Approximate values: calculated results with some random noise added.

For interstitial phosphorus diffusion in cadmium telluride (CdTe) (No. 216, zinc-blende, charge state -1) (remark: In r2SCAN, at the highest saddle, a mostly filled level lies 0.28 eV above the host's conduction edge, so with that method's gap the defect may not hold this charge there), approximate r²SCAN gives the energy barrier for three-dimensional migration as 0.3 eV.
Modelling interstitial aluminum diffusion in disilicon dinitride oxide (Si2N2O) (No. 36, orthorhombic, charge state +3) with approximate r²SCAN, one finds that the upper bound on the 3D migration barrier is 3.7 eV.
Method: approximate r²SCAN+rVV10; property: ideal work of separation; structure: cubic ScAl3(111) deposited on hexagonal MoSe2(0001) (remark: this method failed a lab check: work of separation); value: 0.55 J m-2.
Approximate r²SCAN with HSE06 band edges | crystalline TaVN2/a-Al2O3 (remark: a learned potential made the glass; doubtful) | hole Schottky barrier | 5.37 eV
The approximate r²SCAN+rVV10 functional places the unrelaxed W_sep for monolayer PbI2 on VS2 at 0.5 J m-2.
